PuSb [Pm-3m] by ML-r²SCAN → wavelength (dip in reflectance) 467 nm
Co1 Pt4 Rh3 V2 Zr18 [#99] by ML-r²SCAN → wavelength (dip in reflectance) 474 nm
InNi2Si [Cmcm] by ML-r²SCAN → wavelength (dip in reflectance) 447 nm
Al9 Co2 Sr1 [#191] by ML-r²SCAN → wavelength (dip in reflectance) 449 nm
Co3 Sc1 Zr2 [#166] by ML-r²SCAN → wavelength (dip in reflectance) 529 nm
Gd1 Po1 [#225] by ML-r²SCAN+rVV10 → wavelength (dip in reflectance) 489 nm
La1 Mg2 Si4 Y3 [#127] by ML-r²SCAN → wavelength (dip in reflectance) 545 nm
Al2 Hf1 Sc5 [#139] by ML-r²SCAN → wavelength (dip in reflectance) 459 nm
Ge1 Hf1 Y1 [#139] by ML-r²SCAN → wavelength (dip in reflectance) 500 nm
La4 Pd1 Ru2 Si1 [#166] by ML-r²SCAN → wavelength (dip in reflectance) 559 nm
BaSb2 [Fd-3m] by ML-r²SCAN → wavelength (dip in reflectance) 473 nm
Ti3Ni4Al2 [P-3m1] by ML-r²SCAN → wavelength (dip in reflectance) 663 nm
Co5 Si3 U1 [#72] by ML-r²SCAN → wavelength (dip in reflectance) 484 nm
Ag3 Ge2 Hf7 V7 [#11] by ML-r²SCAN → wavelength (dip in reflectance) 493 nm
Al1 Ca2 Ge2 Ir4 P1 [#47] by ML-r²SCAN → wavelength (dip in reflectance) 498 nm
Cu3 In3 Pd1 [#176] by ML-r²SCAN → wavelength (dip in reflectance) 617 nm